Estimated by a model fitted to DFT

Q: What does surrogate HSE06 give for a complex of Se replacing a P atom and a Cu atom at an interstitial site in ZB InP (remark: shallow levels aren't counted)?
A: The energy of the +2/0 transition above the valence band top is 1.35 eV.

Task: estimate the ML-HSE06 result for substitutional Cl on the N site and the Cr interstitial side by side in wurtzite GaN (remark: shallow levels aren't counted).
Answer: transition level above valence band (+4/+3) 0.9 eV

Task: estimate the ML-estimated HSE06 result for the Al_Hf substitutional defect as a nearest neighbour of a single Ba atom replacing Hf in polar orthorhombic HfO2 (remark: shallow levels aren't counted).
Answer: energy of the 0/-1 transition above the valence band top 1 eV

Q: What does estimated HSE06 give for a nearest-neighbor pair of a Na_i interstitial and Mn replacing a Hf atom in hafnon, HfSiO4 (remark: shallow levels aren't counted)?
A: The +2/+1 ionization level above the VBM is 0.68 eV.

Task: estimate the ML-predicted HSE06 result for Y on Ga's site next to interstitial Ga in cubic GaAs (remark: shallow levels aren't counted).
Answer: thermodynamic +3/+1 level above the valence band 0.49 eV

Task: estimate the ML-HSE06 result for Ti at a Si site next to Ti replacing a Si atom in beta-Si3N4 (remark: shallow levels aren't counted).
Answer: (0/-1) level measured from the valence band maximum 3.34 eV

Q: What does ML-estimated HSE06 give for a complex of Ge substituting for Zr and Cd substituting for Zr at nearest-neighbour separation in monoclinic ZrO2 (space group P21/c) (remark: shallow levels aren't counted)?
A: The energy of the 0/-1 transition above the valence band top is 1.3 eV.

Q: What does ML-predicted HSE06 give for a manganese atom at an interstitial site beside carbon on the nitrogen site in orthorhombic Si2N2O (remark: shallow levels aren't counted)?
A: The +1/0 charge-state transition energy above the VBM is 2.94 eV.

Task: estimate the surrogate HSE06 result for Se on C's site next to a vacancy of C in 3C-SiC (remark: shallow levels aren't counted).
Answer: E(+1/0) − E_VBM 2.21 eV

Task: estimate the ML-HSE06 result for interstitial N immediately neighbouring P at a site normally held by C in diamond (remark: shallow levels aren't counted).
Answer: 0/-1 thermodynamic level (from VBM) 5.1 eV

Task: estimate the estimated HSE06 result for Li replacing a La atom paired with a P atom occupying a La site in hexagonal La2O3 (remark: shallow levels aren't counted).
Answer: ε(-4/-5) − E_V 5.14 eV

Q: What does ML-predicted HSE06 give for a complex of Ba substituting for Al and the Ta-on-Al substitution at nearest-neighbour separation in α-Al2O3 (remark: shallow levels aren't counted)?
A: The ε(+1/0) referenced to the valence band edge is 5.27 eV.

Q: What does ML-predicted HSE06 give for a nearest-neighbor pair of a Li atom at an interstitial site and C at an O site in C-type Sc2O3 (remark: shallow levels aren't counted)?
A: The E(+7/+5) − E_VBM is 1.97 eV.

Task: estimate the surrogate HSE06 result for Sr substituting for Si and the N interstitial side by side in alpha-quartz SiO2 (space group P3221) (remark: shallow levels aren't counted).
Answer: ε(+3/+2) referenced to the valence band edge 0.21 eV

Task: estimate the ML-estimated HSE06 result for a single Ge atom replacing Cu paired with the Cl_O substitutional defect at nearest-neighbour distance in Cu2O (space group Pn-3m) (remark: shallow levels aren't counted).
Answer: transition level above valence band (+2/0) 0.4 eV

Task: estimate the estimated HSE06 result for the Ga_N-O_N complex in h-BN (remark: shallow levels aren't counted).
Answer: location of ε(0/-1) above the valence band edge 3.75 eV